{"formula": "amorphous 61.1MgO·19.8La₂O₃·19.2SiO₂", "xc": "ML-hybrid DFT (HSE06)", "remark": "a learned potential made the glass", "predicted gap with tail states [eV]": 5.03}
{"formula": "PdPtCd₃ intermetallic", "sg": "P2₁/m, no. 11", "xc": "ML-DFT (r2SCAN)", "predicted band gap [eV]": 0.00}
{"formula": "Li2Cd2PrYF12", "sg": "P1", "case": "(001) surface", "xc": "ML-DFT (r2SCAN)", "surface energy [J/m²]": 0.62}
{"formula": "LiIn5Te8", "sg": "P212121", "xc": "ML-HSE06 with spin-orbit coupling where it matters, averaged at 300 K, over all directions", "mean hole mass in HSE06 [mₑ]": 0.79}
{"formula": "amorphous MgS on InAs", "xc": "ML-r²SCAN with hybrid band edges", "remark": "a learned potential made the glass; this method failed a lab check", "electron barrier [eV]": 2.76}
{"formula": "Pm-3m YPt3(100) on I-42d CuInSe2(110)", "xc": "ML-r²SCAN+rVV10 with HSE06 band edges", "remark": "this method failed a lab check", "electron barrier [eV]": -0.10}
{"formula": "Al(110)/1L MoSSe (Se side down)", "xc": "ML-r²SCAN+rVV10", "unrelaxed work of separation [J/m²]": 0.60}
{"formula": "LiLa₄AgO₈ (lithium lanthanum silver oxide)", "sg": "Cmmm, no. 65", "case": "temp. 300 K", "xc": "ML-DFT (r2SCAN)", "isotopically pure lattice thermal conductivity [W/(m K)]": 3.9}
{"formula": "Ca₃OS₂", "sg": "P3̄m1, no. 164", "case": "Li_{Ca} center", "xc": "ML-r²SCAN with HSE06 band edges", "remark": "further charges may be stable", "transition level above valence band (0/-1) [eV]": 0.63}
{"formula": "Th3TiCoSi6Ru6", "sg": "Fddd", "xc": "ML-DFT (r2SCAN)", "plasma frequency [eV]": 2.42}
{"formula": "β-(Al₀.₇₅In₀.₂₅)₂O₃/β-(In₀.₁₂₅Ga₀.₈₇₅)₂O₃ interface on a (001) β-Ga₂O₃ substrate", "xc": "an ML model of a dielectric-dependent hybrid + SOC", "remark": "this method failed a lab check", "hole barrier from the first layer into the second [eV]": -0.28}
{"formula": "amorphous 73.9Ta₂O₅·15.7ZrO₂·10.4MgO", "xc": "ML-r²SCAN+rVV10", "remark": "a learned potential made the glass", "formation energy [eV/atom]": -3.08}
{"formula": "YNb₂Ga₄ intermetallic", "sg": "I4/mmm, no. 139", "case": "(1 0 1) surface", "xc": "ML-DFT (r2SCAN)", "work function [eV]": 4.54}
{"formula": "LiAcTeO₅", "sg": "C2/c, no. 15", "xc": "ML-DFT (r2SCAN)", "bulk modulus [GPa]": 101}
{"formula": "LiBi₂S₆ (lithium bismuth sulfide)", "sg": "P3̄1m, no. 162", "case": "(112̄0) surface", "xc": "ML-r²SCAN+D4", "surface energy [J/m²]": 0.21}
{"formula": "Ca3Au4Ga4", "sg": "Immm", "xc": "ML-DFT (r2SCAN)", "formation energy [eV per atom]": -0.67}
{"formula": "LiTlCdSe₂ (lithium thallium cadmium selenide)", "sg": "P3m1, no. 156", "xc": "ML-G0W0 with spin-orbit coupling", "predicted band gap [eV]": 1.87}
{"formula": "Ba2SnBi2", "sg": "Cmc21", "xc": "ML-r²SCAN+rVV10", "remark": "without LO-TO splitting", "highest zone-center phonon [cm⁻¹]": 139}
{"formula": "Sc₃La₂ intermetallic", "sg": "P4/mbm, no. 127", "xc": "ML-DFT (r2SCAN)", "mean linear thermal expansion at 300 K [ppm/K]": 11.7}
{"formula": "ZrCs₁₂H₁₂ (zirconium cesium hydride)", "sg": "C2/c, no. 15", "xc": "ML-DFT (r2SCAN)", "formation energy [eV per atom]": -0.22}
{"formula": "KRb₂Np₃F₁₈ (potassium rubidium neptunium fluoride)", "sg": "P6̄m2, no. 187", "xc": "ML-hybrid DFT (HSE06)", "predicted band gap [eV]": 3.23}
{"formula": "B1 magnesium oxide", "case": "N_{O} center", "xc": "ML-DD-RSH-CAM", "remark": "further charges may be stable", "transition level above valence band (0/-1) [eV]": 3.99}
{"formula": "Ni₅Ga₃/GaSb(110) Schottky contact", "xc": "ML-DFT (r2SCAN)", "interface energy [J/m²]": 0.87}
{"formula": "Ni(001) in contact with LaAlO₃(101̄0)", "xc": "ML-r²SCAN+rVV10 with HSE06 band edges", "electron barrier [eV]": 1.97}